Estimated by a model fitted to DFT

With estimated r²SCAN+rVV10, we obtain for Cmce CoGe2(201) on Fm-3m Rh2P(110) a work of separation (WoS) of 2.88 J/m².
Calculations on I4/mmm TiAl3(001) on R-3c NdAlO3(01-12) with estimated r²SCAN+rVV10 (remark: this method failed a lab check: work of separation) yield a work of separation (WoS) of 1.77 J/m².
Calculations on Cmcm FeAl6(001) on R-3m CaCN2(11-20) with estimated r²SCAN+rVV10 (remark: this method failed a lab check: work of separation) yield a work of separation (WoS) of 1.1 J/m².
Calculations on Ti2O3(11-20) covered by RuB2(001) with estimated r²SCAN+rVV10 yield a work of separation (WoS) of 2.97 J/m².
Calculations on Tm2O2S(0001) covered by LaPt2(111) with estimated r²SCAN+rVV10 (remark: this method failed a lab check: work of separation) yield a work of separation (WoS) of 1.67 J/m².
Calculations on RuTe2(110) covered by TiO2(101) (I41/amd) with estimated r²SCAN+rVV10 yield a work of separation (WoS) of 0.31 J/m².
Calculations on TbTe(100) covered by SrGa4(103) with estimated r²SCAN+rVV10 yield a work of separation (WoS) of 0.99 J/m².
With estimated r²SCAN+rVV10, we obtain for InPS4(100) covered by CaAl4O7(100) a work of separation (WoS) of 0.68 J/m².
Calculations on Mg2GeO4(110) covered by Ba2ZrS4(001) with estimated r²SCAN+rVV10 yield a work of separation (WoS) of 0.93 J/m².
Calculations on Ni3N(0001) covered by TaB2(0001) with estimated r²SCAN+rVV10 yield a work of separation (WoS) of 5.65 J/m².
With estimated r²SCAN+rVV10, we obtain for Sr2ZnN2(001) covered by InAs(100) a work of separation (WoS) of 0.83 J/m².
With estimated r²SCAN+rVV10, we obtain for CuAl2(110) covered by TaN(10-11) (P-6m2) a work of separation (WoS) of 3.31 J/m².